Machine-learning estimates, not calculations

| Compound | Theory | Remark | Interfacial work of separation [J m-2] |
|---|---|---|---|
| Im-3m Li(110) on P3121 IrGe4(10-10) | ML-r²SCAN+rVV10 | - | 2.16 |
| film of LaNbO₄ (110) on Nd₂O₃ (0001) | ML-r²SCAN+rVV10 | - | 1.2 |
| film of Ta₂AlC (0001) on W₂C (010) | ML-r²SCAN+rVV10 | - | 5.71 |
| film of Ag (100) on PrB₆ (111) | ML-r²SCAN+rVV10 | - | 1.45 |
| film of WTe₂ (001) on Ti₂InN (101̄0) | ML-r²SCAN+rVV10 | - | 0.7 |
| film of TaB₂ (101̄1) on TlSbTe₂ (101̄4) | ML-r²SCAN+rVV10 | this method failed a lab check: work of separation | 1.24 |
| film of VTc (100) on DyH₂ (110) | ML-r²SCAN+rVV10 | - | 2.68 |
| film of SrMg₂As₂ (0001) on Sb₂Te₃ (0001) | ML-r²SCAN+rVV10 | - | 0.53 |
| Im-3m Nb(100) on Fd-3m ZrW2(110) | ML-r²SCAN+rVV10 | - | 5.17 |
| film of Ni₃N (0001) on Gd₂BiO₂ (101) | ML-r²SCAN+rVV10 | - | 1.94 |
| film of AuSn₄ (010) on Na₃OCl (100) | ML-r²SCAN+rVV10 | this method failed a lab check: work of separation | 1.01 |
| film of Nb₂B₃ (010) on TaSe₃ (001) | ML-r²SCAN+rVV10 | - | 2.4 |
| film of Pt₂Ge (101̄0) on RuIn₃ (001) | ML-r²SCAN+rVV10 | this method failed a lab check: work of separation | 2.81 |
| film of Yb (110) on Sr₂TiO₄ (001) | ML-r²SCAN+rVV10 | this method failed a lab check: work of separation | 0.94 |
| Ni(111) on ZnGa2O4(001) (spinel structure) | ML-r²SCAN+rVV10 | this method failed a lab check: a work of adhesion's change between two substrates | 1.67 |
| film of YSi (010) on Cu (111) | ML-r²SCAN+rVV10 | - | 2.39 |
| film of MnPt (110) on SrV₂O₆ (001) | ML-r²SCAN+rVV10 | this method failed a lab check: work of separation | 1.06 |
| film of MgH₂ (110) on Ta₂O₅ (110) | ML-r²SCAN+rVV10 | - | 0.84 |
| film of ScRh₃ (100) on Co₂MnGa (100) | ML-r²SCAN+rVV10 | - | 6.06 |
| Pm-3m YAg(111) on Im-3m W(111) | ML-r²SCAN+rVV10 | - | 3.33 |
| film of SrTl (111) on NiCl₂ (0001) | ML-r²SCAN+rVV10 | this method failed a lab check: work of separation | 0.51 |
| film of PrMg₂ (110) on CoO (100) | ML-r²SCAN+rVV10 | this method failed a lab check: work of separation | 1.68 |
| film of Ti₂GaC (0001) on NiS (022̄1) | ML-r²SCAN+rVV10 | - | 4.49 |
| film of CaAg (010) on Sr₃P₂O₈ (0001) | ML-r²SCAN+rVV10 | this method failed a lab check: work of separation | 0.89 |
| film of BAs (100) on AlF₃ (011̄2) | ML-r²SCAN+rVV10 | - | 0.49 |
| film of ThSe (100) on PtGe₂ (110) | ML-r²SCAN+rVV10 | - | 1.88 |
| film of Al (100) on NdB₆ (111) | ML-r²SCAN+rVV10 | - | 1.36 |
| Pnma Ni2Ge(001) on P6/mmm YGa2(0001) | ML-r²SCAN+rVV10 | - | 3.58 |
| P4132 Mo3Al2C(100) on Pm-3m Ti3InN(100) | ML-r²SCAN+rVV10 | - | 4.7 |
| film of IrSi (011) on BaI₂ (101) | ML-r²SCAN+rVV10 | this method failed a lab check: work of separation | 0.61 |
| film of AgCuS (110) on FeP₂ (101) | ML-r²SCAN+rVV10 | - | 1.33 |
| R-3m KLaTe2(11-20) on Fm-3m LiBr(100) | ML-r²SCAN+rVV10 | - | 0.33 |